Surrogate-model predictions

monoclinic HfO2, nearest-neighbor pair of a Mn_i interstitial and an extra, interstitial Cu atom by surrogate HSE06 -> pair binding energy (Cu_i(+1) + Mn_i(+1) → Cu_i–Mn_i(+2)) 0.28 eV